Estimates, from a fitted model

compound | ML-estimated lattice constant c [Å]
R-3 Hf6H2CsO4 12.29
P63mc Ca4OCl5.9F0.1 7.43
R32 Al2NiAs2O7 12.29
P6322 Nb3S6Pb 14.18
P-3 CsClCu5Nb2O10 8.23
I4/mcm Ta5Ga2Si 6.34
P4/mmm HfS 3.747
R3 Zn2EuSbO6 11.41